Estimates, from a fitted model

Reminder to self: ML-estimated temperature of fusion of Cr₂Fe₄Cu₃O₁₀ = 1429 K.